Estimated by a model fitted to DFT

Q: What does ML-r2SCAN+rVV10 give for a Pm$\bar{3}$m TbZn(111)/P6/mmm ScB$_2$(10$\bar{1}$1) stack?
A: The work of separation per unit area is 2.59 J/m².

Task: estimate the ML-r2SCAN+rVV10 result for P63/mmc Zr(0001) on R-3c Al2O3(0001) (remark: this method failed a lab check: work of separation).
Answer: work of separation per unit area 1.84 J/m²

Q: What does ML-r2SCAN+rVV10 give for a Fm$\bar{3}$m YN(100)/Fm$\bar{3}$m RbCl(100) stack?
A: The work of separation per unit area is 0.26 J/m².

Q: What does ML-r2SCAN+rVV10 give for a P6$_3$/mmc MnAs(10$\bar{1}$0)/Im$\bar{3}$m Mo(111) stack?
A: The work of separation per unit area is 2.95 J/m².

Q: What does ML-r2SCAN+rVV10 give for Au(001) on K-terminated cubic perovskite-type KMgF$_3$(001) (remark: this method failed a lab check: a work of adhesion's change between two substrates)?
A: The interface separation energy is 0.37 J/m².

Task: estimate the ML-r2SCAN+rVV10 result for a P4$_2$/mmc PtS(101)/R$\bar{3}$m RbDyO$_2$(10$\bar{1}$1) stack.
Answer: work of separation per unit area 0.86 J/m²

Q: What does ML-r2SCAN+rVV10 give for a R$\bar{3}$m PdCoO$_2$(01$\bar{1}$5)/Fm$\bar{3}$m Yb(100) stack?
A: The work of separation per unit area is 3.24 J/m².

Q: What does ML-r2SCAN+rVV10 give for an I4/mcm Zr$_2$Si(101)/F$\bar{4}$3m NiMnSb(100) stack?
A: The work of separation per unit area is 3.54 J/m².

Task: estimate the ML-r2SCAN+rVV10 result for a Pbam Y$_4$C$_5$(100)/P6/mmm YSi$_2$(11$\bar{2}$0) stack.
Answer: work of separation per unit area 1.25 J/m²

Q: What does ML-r2SCAN+rVV10 give for Pm-3m LaCd(110) on Cmcm BaPd(010)?
A: The work of separation per unit area is 1 J/m².

Task: estimate the ML-r2SCAN+rVV10 result for a P4/mmm MnPd(001)/Pnma Ir$_3$Si$_4$(100) stack.
Answer: work of separation per unit area 3.72 J/m²

Q: What does ML-r2SCAN+rVV10 give for a R$\bar{3}$m Bi$_3$Se$_4$(0001)/P3$_1$12 V$_6$C$_5$(0001) stack?
A: The work of separation per unit area is 1.93 J/m².

Q: What does ML-r2SCAN+rVV10 give for a P6/mmm TiB$_2$(0001)/P6$_3$/mmc Zn(0001) stack?
A: The work of separation per unit area is 3.37 J/m².

Task: estimate the ML-r2SCAN+rVV10 result for a P6$_3$/mmc Nb$_2$GaC(0001)/Fm$\bar{3}$m RbI(100) stack (remark: this method failed a lab check: work of separation).
Answer: work of separation per unit area 0.64 J/m²

Q: What does ML-r2SCAN+rVV10 give for a Pm$\bar{3}$n Nb$_3$Pt(100)/Pm$\bar{3}$m YAg(100) stack?
A: The work of separation per unit area is 3.51 J/m².

Task: estimate the ML-r2SCAN+rVV10 result for Pm-3m PaIr3(100) on I-42m Cu2ZnGeSe4(001) (remark: this method failed a lab check: work of separation).
Answer: work of separation per unit area 1.86 J/m²

Q: What does ML-r2SCAN+rVV10 give for Fm-3m SrCl2(110) on P21/c TaON(100)?
A: The work of separation per unit area is 0.92 J/m².

Q: What does ML-r2SCAN+rVV10 give for a P2$_1$/m TiS$_3$(001)/Pna2$_1$ BiInO$_3$(010) stack?
A: The work of separation per unit area is 0.38 J/m².

Task: estimate the ML-r2SCAN+rVV10 result for a Fm$\bar{3}$m Rh(111)/Fd$\bar{3}$m HfW$_2$(111) stack.
Answer: work of separation per unit area 6.15 J/m²

Task: estimate the ML-r2SCAN+rVV10 result for an I4$_1$/a SrZnF$_4$(001)/P4/nmm Bi$_2$OS$_2$(001) stack.
Answer: work of separation per unit area 0.64 J/m²

Q: What does ML-r2SCAN+rVV10 give for a Fm$\bar{3}$m Co(111)/P$\bar{4}$m2 CdZnTe$_2$(001) [zincblende (100)] stack (remark: this method failed a lab check: work of separation)?
A: The work of separation per unit area is 1.31 J/m².

Task: estimate the ML-r2SCAN+rVV10 result for a R$\bar{3}$m TlErS$_2$(0001)/F$\bar{4}$3m AlAs(110) stack.
Answer: work of separation per unit area 0.18 J/m²

Task: estimate the ML-r2SCAN+rVV10 result for F-43m GaSb(110) on I-4 ZnIn2Te4(100).
Answer: work of separation per unit area 0.46 J/m²

Task: estimate the ML-r2SCAN+rVV10 result for an I$\bar{4}$2d ZnGeP$_2$(110)/Fm$\bar{3}$m MgO(100) stack.
Answer: work of separation per unit area 0.38 J/m²